Surrogate-model predictions

Formula	Method	Work of separation [J/m²]
orthorhombic Nb$_2$B$_3$(010)/δ-Ni$_2$Si(101) interface	ML-r²SCAN+rVV10	4.4
Fm-3m PtIn2(111) on Cmcm SrSn(111)	ML-r²SCAN+rVV10	1.38
monoclinic Nb$_6$C$_5$(110)/cubic Fe(111) interface	ML-r²SCAN+rVV10	4.32
cubic BP(111)A/hexagonal WSe$_2$(0001) interface	ML-r²SCAN+rVV10	0.74